ML estimates for materials that may not exist (not first-principles results):

| Crystal | Symmetry | Case | Functional | Remark | (+1/0) thermodynamic transition level above the valence band edge [eV] |
|---|---|---|---|---|---|
| CdSO3 | P21/c | C on O's site | ML-r2SCAN with HSE06 band edges | further charges may be stable | 2.2 |
| La2Si2O7 | P-1 | O vacancy | ML-DD-RSH-CAM | further charges may be stable | 4.8 |
| Be8CaN6 | I-4, tetragonal | Ca_N | ML-HSE06 hybrid DFT | further charges may be stable | 2.9 |
| SnAuSc | F-43m, cubic | Sb_Sn | ML-r2SCAN with HSE06 band edges | further charges may be stable | 0.3 |
| Rb2AgCrS4 | Fddd | Rb on Cr's site | ML-r2SCAN+rVV10 with HSE06 band edges | further charges may be stable | 0.5 |
| Si | Cmcm | P on Si's site | ML-r2SCAN with HSE06 band edges | further charges may be stable | 1.0 |
| Sr3Al2As4 | C2/c | Si on Al's site | ML-HSE06 hybrid DFT | further charges may be stable | 1.5 |
| Ba3Te2O9 | P6_3/mmc, hexagonal | F_O | ML-r2SCAN with HSE06 band edges | further charges may be stable | 3.0 |
| GaInO3 | P6_3/mmc, hexagonal | Si_Ga | ML-HSE06 hybrid DFT | further charges may be stable | 3.3 |
| Ag2CdS4 | I41/a | Ag vacancy | ML-r2SCAN with HSE06 band edges | further charges may be stable | 0.5 |
| VTaO5 | P2_1/c, monoclinic | H_i | ML-DD-RSH-CAM | further charges may be stable | 3.2 |
| antiperovskite K3OI | - | Na_K | ML-r2SCAN+rVV10 with HSE06 band edges | further charges may be stable | 0.4 |